compound, symmetry, method, electron effective mass m* [m_0]
Cs2Zn2Si8O19, C2, ML-r²SCAN, 0.50
K3Na3SnI8, R-3m, ML-r2SCAN+rVV10, 0.66
NaTlPo2Bi2PbS5, "P-1, triclinic", ML-r2SCAN+rVV10, 0.202
W2Ag6NaKO10, "C2/m, monoclinic", ML-r²SCAN, 0.82
CuGaLi6Se4, "P63/mmc, hexagonal", ML-r2SCAN+rVV10, 0.40
Ra5O5HF, "P-3m1, trigonal", "ML-r2SCAN+rVV10, without spin-orbit coupling, over all directions", 0.52
RbTlPb2I6, R3, ML-r2SCAN+rVV10, 0.63
FePdAgF6, "P213, cubic", ML-r²SCAN, 18.9
WPtCu2O6, "P21/c, monoclinic", ML-r²SCAN, 1.15
Ac3SeBr7, "P3m1, trigonal", ML-r2SCAN+rVV10, 0.83
BaTi(PO4)2, C2/m, ML-r²SCAN, 2.9
TiMn3O8, "P2, monoclinic", ML-r2SCAN+U, 1.66
Tl2CdI2Cl2, I4/mmm, ML-r2SCAN+rVV10, 0.44
VAuO4, "P4/n, tetragonal", ML-r²SCAN, 2.25
Na5PS4Br2, "Amm2, orthorhombic", ML-r2SCAN+rVV10, 0.91
RhCsAs2Se7, "C2, monoclinic", ML-r2SCAN+rVV10, 0.64
Rb2Cr4O7, P21/m, ML-r²SCAN, 4.5
GdLa3S3O15, "Cmc21, orthorhombic", ML-r²SCAN, 40
InRbO2, "R-3m, rhombohedral", ML-r²SCAN, 0.30
RbIF6, "R-3, rhombohedral", ML-r²SCAN, 3.8
CsVO5S, "P212121, orthorhombic", ML-r2SCAN+U, 17.7
FeSrAsPO8, "P31m, trigonal", ML-r2SCAN+U, 7.0
H25C22SBrO5, P-1, ML-r2SCAN+rVV10, 12.0
AcNaFr2Br6, "Fm-3m, cubic", ML-r2SCAN+rVV10, 0.33
SnZnSi2O6, "C2/c, monoclinic", ML-r²SCAN, 1.35
V4SrRa7Cl21F3, "P-3m1, trigonal", ML-r2SCAN+U+rVV10, 3.4
CaNd2CdS5, I4/mcm, ML-r²SCAN, 0.58
RhYSr3O6, "R-3c, rhombohedral", ML-r²SCAN, 5.3
La3Ca2SrN3O3, "P1, triclinic", ML-r²SCAN, 0.63
Na3CoC2O6Br, "Fd-3, cubic", ML-r2SCAN+U, 18.4
BeZn4O5, "Pna21, orthorhombic", ML-r²SCAN, 0.29
Hg2Ag2GeO5, "P2/c, monoclinic", ML-r2SCAN+rVV10, 0.46